# Predictions of a model fitted to DFT for real and hypothetical materials (not first-principles results)

According to ML-r2SCAN, from the Fermi surface, NaVS2 in I4122 has a mean plasma frequency of 0.27 eV.

According to ML-r2SCAN, from the Fermi surface, Ca4NiAg in C2/c has a mean plasma frequency of 2.95 eV.

At the ML-r²SCAN level, Zr6Zn5InCu4P2Pt4 in Cm shows a plasma frequency of 2.45 eV.

At the ML-r²SCAN level, Na3Zn8Ag2Sn in Fm-3m shows a plasma frequency of 4.21 eV.

According to ML-r2SCAN+rVV10, Ba6Zr3Te10Au3Se5 in P-3m1 has a plasma frequency of 1.49 eV.

At the ML-r²SCAN level, Ni3ScB in C2/m shows a plasma frequency of 3.20 eV.

According to ML-r²SCAN, CrGa4Rh in Pmmm has a plasma frequency of 3.11 eV.

According to ML-r²SCAN, Pd7Pt2Nb2 in Imm2 has a plasma frequency of 3.36 eV.

According to ML-r²SCAN, Tb6Mg23 in P4/m has a plasma frequency of 2.78 eV.

According to ML-r²SCAN, Nb4Co2BMo4C in C2/m has a plasma frequency of 2.20 eV.

According to ML-r²SCAN, Fe14WAl in P4/mmm has a plasma frequency of 3.50 eV.

According to ML-r²SCAN, Y2Ru3Ge in R-3m has a plasma frequency of 3.68 eV.

At the ML-r²SCAN level, Al3V2Ir6Rh3 in P4/mmm shows a plasma frequency of 3.73 eV.

According to ML-r²SCAN, Ba2Zn17 in P63/mmc has a plasma frequency of 3.80 eV.

At the ML-r²SCAN level, LiPd2Ga2 in Cmmm shows a plasma energy in r2SCAN of 6.40 eV.

At the ML-r²SCAN level, Zr4Rh3Cu in Pmmm shows a plasma frequency of 5.11 eV.

At the ML-r²SCAN level, Zr4Nb5B9C5 in P63mc shows a plasma frequency of 3.04 eV.

According to ML-r²SCAN, LaAl6AgSbRh in I-42d has a plasma frequency of 3.25 eV.

According to ML-r²SCAN, Ca6Au3Ge5 in Cm has a plasma frequency of 2.45 eV.

According to ML-r2SCAN+rVV10, Li8Bi5P in I-4 has a plasma frequency of 3.65 eV.

According to ML-r²SCAN, NdMnIrSi2 in P4/nmm has a plasma frequency of 2.40 eV.

According to ML-r²SCAN, TiRuRh4Zn2 in Pca21 has a plasma frequency of 3.22 eV.

At the ML-r²SCAN level, Ti2VCN2 in P42nm shows a plasma frequency of 4.12 eV.

At the ML-r²SCAN level, MgTlAg2Mo2O12 in Pmm2 shows a plasma frequency of 1.31 eV.

At the ML-r²SCAN level, Mg2TiN2 in P-3m1 shows a plasma frequency of 4.20 eV.

According to ML-r²SCAN, ordered RhSn0.5Si0.5 in Pmmn has a plasma frequency of 5.38 eV.

At the ML-r²SCAN level, Zr2InAl2 in P4/mbm shows a plasma frequency of 2.64 eV.

According to ML-r²SCAN, MgTi2Pt2 in P4/mbm has a plasma frequency of 3.30 eV.

According to ML-r²SCAN, Ni2Hg3Pd7Rh in Immm has a plasma frequency of 3.95 eV.

At the ML-r2SCAN+rVV10 level, Sc6AlInSe8 in Pm-3m shows a plasma frequency of 2.49 eV.

According to ML-r2SCAN+rVV10, LaPr2As in R-3m has a plasma frequency of 2.27 eV.

According to ML-r²SCAN, Mg2SnBi4 in R3m has a plasma frequency of 3.37 eV.